ML-RPBE predicts that the (010) surface of Co5Cu4Sn5Au6 [P-1] has an adsorption energy of COOH calculated with the RPBE functional of -0.04 eV.

ML-r²SCAN predicts that (Po,P)O_x-inserted amorphous SiO2/HfO2 (inserted cations: 75% Po, 25% P) (remark: a learned potential made the glass; this method failed a lab check; the HfO2 is largely crystalline) has a shift in threshold voltage of -0.980 V.

ML-r2SCAN with HSE06 band edges gives an YIr2/Ga2AsSb(001) Schottky junction (remark: this method failed a lab check) a Schottky barrier height for electrons of -0.07 eV.

ML-r²SCAN gives Cr9Ga4Mo3C8 [R-3m, No. 166] a modulus of rigidity (G) of 115 GPa.